Predictions of a model fitted to DFT for known or invented materials (not simulated directly).

Calculations on InAgSO (space group I2₁2₁2₁, orthorhombic) with ML-r²SCAN+rVV10 and r²SCAN yield a total infrared intensity of 1731 km/mol.
Calculations on C₁₆H₃₆Ag₂N₄O₅ (space group C2, monoclinic) with ML-r²SCAN yield an elastic constant (C66) of 5 GPa.